Machine-learning estimates, not calculations

Within ML-estimated HSE06, the 1NN complex of an interstitial F atom with one Be atom in place of a host C atom in 4H-SiC is found to have a neutral-state association energy of 4.06 eV.
Ti on the Si site paired with a H interstitial in silicon was studied in ML-estimated HSE06, where its binding energy when E_F lies at mid-gap equals 0.44 eV.
C substituting for N paired with Be at a site normally held by Si at nearest-neighbour distance in β-Si3N4 was studied in ML-HSE06 (remark: shallow levels aren't counted), where its charge transition level (-1/-2) below the conduction band minimum equals 2.83 eV.
Within ML-HSE06, a Sc atom occupying a Si site beside Sc replacing a Si atom in zircon-type HfSiO4 (remark: shallow levels aren't counted) is found to have a 0/-1 charge-state transition energy above the VBM of 0.99 eV.
Within estimated HSE06, Nb on Si's site next to Te on O's site in alpha-quartz SiO2 is found to have a complex binding energy for total charge +1 of 1.06 eV.
Within surrogate r2SCAN, mobile interstitial Ag in charge state +2 in AlN [P63mc] (wurtzite) is found to have a migration barrier of 1.13 eV.
The Lu_Ti-Cl_i pair in anatase TiO2 was studied in ML-HSE06, where its neutral complex dissociation energy equals 2.15 eV.
Within estimated HSE06, a complex of Si substituting for As and Zr substituting for B in zinc-blende BAs is found to have a binding energy for all-neutral constituents of 2.4 eV.
A Mg atom occupying a W site paired with substitutional Re on the W sublattice in 2H-WSe2 was studied in ML-HSE06 (remark: shallow levels aren't counted), where its +1/0 thermodynamic level (from VBM) equals 0.01 eV.
Within ML-predicted HSE06, the 0 state of C interstitial in quartz-type GeO2 is found to have a rate-limiting migration barrier of 2.26 eV.
The B_La-C_Al pair in rhombohedral LaAlO3 [R-3c] was studied in ML-estimated HSE06 (remark: shallow levels aren't counted), where its -1/-3 ionization level above the VBM equals 4.54 eV.
Cu on the Zn site beside Cu replacing a Zn atom in wurtzite ZnO [P63mc] was studied in ML-predicted HSE06, where its binding energy of the pair in charge state 0 equals 0.19 eV.
Nb on Ga's site next to interstitial F in β-Ga2O3 was studied in ML-HSE06 (remark: shallow levels aren't counted), where its distance of the +1/0 level below the conduction band equals 0.96 eV.
La on the Zr sublattice immediately neighbouring a single In atom replacing Hf in HfZrO4 [Pc] (an ordered alloy) was studied in ML-estimated HSE06, where its association energy for In_Hf(+1) + La_Zr(+1) → In_Hf–La_Zr(+2) equals 0.9 eV.
Within ML-predicted r2SCAN, Br on interstitial sites in charge state +3 in cubic BN is found to have a migration energy of 3.31 eV.
Ta in place of one In atom next to an In_i interstitial in zinc-blende InP was studied in estimated HSE06, where its fixed-charge binding energy for Ta_In(+2) + In_i(+1) → Ta_In–In_i(+3) equals 0.05 eV.
Ca on In's site next to Cd on In's site in cubic In2O3 was studied in ML-estimated HSE06, where its binding energy for all-neutral constituents equals 0.8 eV.
Cl on S's site next to Na on Mo's site in 2H-MoS2 was studied in ML-predicted HSE06, where its complex binding energy for total charge -2 equals 2.01 eV.
The 1NN complex of Sn at a site normally held by Zr with Ge on the Zr sublattice in baddeleyite (ZrO2) was studied in ML-predicted HSE06, where its binding energy (positive if they attract) (Fermi level at the host's own trapped hole's level) equals 0.09 eV.
The Lu interstitial, q = +3 in α-Al2O3 was studied in surrogate r2SCAN, where its diffusion barrier equals 3.94 eV.
Interstitially diffusing Ca carrying total charge +2 in GaSb (zinc-blende) was studied in ML-estimated HSE06, where its kinetic barrier to long-range diffusion equals 1.24 eV.
The C_Ge-V_Si pair in zinc-blende SiGe [F-43m] (an ordered alloy) was studied in surrogate HSE06, where its binding energy, neutral complex from neutral partners equals 0.29 eV.
Within ML-HSE06, the nearest-neighbour pair of substitutional N on the C site and the Se-on-C substitution in diamond (C) (remark: shallow levels aren't counted) is found to have a transition level for +1/0 relative to the VBM of 4.16 eV.
Within ML-estimated HSE06, a complex of a single Sc atom replacing Zr and one Ba atom in place of a host Zr atom at nearest-neighbour separation in zircon-type ZrSiO4 is found to have a binding energy (positive if they attract) (Fermi level at the valence band's top) of 0.28 eV.